Q: What does ML-r²SCAN+rVV10 with HSE06 band edges give for the V_S defect in Nd₃CuGeS₇ (P6₃) (at the allowed chemical potentials that minimize its formation energy) (remark: further charges may be stable)?
A: The formation energy with the Fermi level at midgap is 1.06 eV.

Task: estimate the ML-HSE06 + spin-orbit coupling result for In0.1875Ga0.8125As/Al0.0625Ga0.9375As on Al0.8125Ga0.1875P(001) (remark: this method failed a lab check).
Answer: conduction band lineup (second layer measured from the first layer) 0.23 eV

Task: estimate the ML-DFT (r2SCAN) result for the (101) surface of GaPdP (Pnma).
Answer: vacuum work function 4.67 eV

Q: What does ML-hybrid DFT (HSE06) give for CaSn4As5 (C2/m)?
A: The predicted VBM–CBM gap is 0.00 eV.

Q: What does ML-DFT (r2SCAN) give for NaCd₁₂In (Ima2)?
A: The Drude plasma energy ħΩ_p is 5.48 eV.

Q: What does ML-HSE06 + spin-orbit coupling give for GaAs/In0.625Ga0.375P on GaAs(110) (remark: this method failed a lab check)?
A: The valence band lineup (first layer measured from the second layer) is 0.38 eV.

Q: What does an ML model of the study of adsorption in HSE06+D4 (starting from r²SCAN's structures) give for the (010) surface of MoSn₃As₆ (Cmmm)?
A: The E_ads(H) from HSE06+D4 is -0.15 eV.

Q: What does ML-hybrid DFT (HSE06) give for CuMgF₆ (P312)?
A: The high-frequency dielectric constant is 3.56.

Q: What does ML-DFT (r2SCAN) give for a-P-B-Zr (10 at.% B and 9 at.% Zr, balance P) (remark: a learned potential made the glass; the modulus is about 15% above a fully relaxed glass's)?
A: The Young modulus is 65 GPa.

Task: estimate the ML-r²SCAN+rVV10 result for TlSbS₂ (R-3m).
Answer: E_f -0.36 eV atom⁻¹

Q: What does ML-r²SCAN+rVV10 give for a Cr(110)/CoSi(001) stack (remark: this method failed a lab check)?
A: The interface separation energy is 4.06 J m-2.

Q: What does ML-DFT (r2SCAN) give for the (11-20) surface of Sc₂Pt₃Ga (P-3m1)?
A: The E_surf is 1.18 J m-2.